Surrogate-model predictions (not calculations).

Q: What does ML-r²SCAN shifted to the HSE06 gap give for LuK<sub>3</sub>F<sub>6</sub> in C2/m?
A: The onset of direct absorption at 1 per μm is 8.48 eV.

Q: What does ML-DFT-r2SCAN give for GaRuLa<sub>2</sub>Ge<sub>4</sub> in Amm2?
A: The interband ε2 (0.5 eV) is 56.

Task: estimate the ML-DFT-r2SCAN result for La2ZnIn3 in P4/mmm.
Answer: bulk over shear modulus 1.85

Task: estimate the ML-DFT-r2SCAN result for Zn<sub>3</sub>Cu<sub>8</sub> in C2/m.
Answer: plasmonic quality −ε1/ε2 at 633 nm 5.13

Q: What does ML-r²SCAN+rVV10 give for Al(111) in contact with B-terminated Ta<sub>2</sub>B(001) (remark: this method failed a lab check)?
A: The contact angle is 0 degrees.

Q: What does ML-DFT-r2SCAN give for ScMg<sub>2</sub>Sr<sub>2</sub> in C2/c?
A: The reflectance (633 nm) is 61.2 %.

Task: estimate the ML-DFT-r2SCAN result for SrB<sub>2</sub>C<sub>2</sub> in I4/mcm.
Answer: vibrational free energy (1000 K) -96 meV/atom

Task: estimate the ML-DFT-HSE06 result for Sr4InTaO8 in Cmmm.
Answer: predicted least direct gap 5.14 eV

Q: What does ML-DFT-r2SCAN give for Ga<sub>2</sub>Ca<sub>5</sub>Si<sub>10</sub>I<sub>4</sub> in I4/mmm?
A: The resistivity times mean free path along worst axis is 394 ×10⁻¹⁶ Ω m².

Q: What does ML-DFT-r2SCAN give for CrMgO<sub>4</sub> in C2/m?
A: The highest longitudinal phonon frequency at gamma is 1098 cm-1.

Q: What does ML-r²SCAN+rVV10 give for BaMnCo3SnC3 in P4mm?
A: The Debye temperature is 394 K.

Task: estimate the ML-DFT-r2SCAN result for VW<sub>2</sub>Sc in P4/mmm.
Answer: width of hyperbolic range 0.000 eV

Task: estimate the ML-DFT-r2SCAN result for Rh<sub>6</sub>Ag<sub>3</sub>Ga<sub>4</sub>Zn<sub>8</sub> in P4/mmm.
Answer: reflectance (dip in reflectance) 43.1 %

Q: What does ML-DFT-r2SCAN give for EuCuIn4 in Cmcm?
A: The elastic constant (C11) is 96 GPa.

Q: What does ML-DFT-r2SCAN give for AlScHgSiO<sub>6</sub> in C2?
A: The highest longitudinal phonon frequency at gamma is 1017 cm-1.

Task: estimate the ML-DFT-r2SCAN result for PdHfP in P-62m.
Answer: cohesive energy with spin-orbit coupling 5.53 eV/atom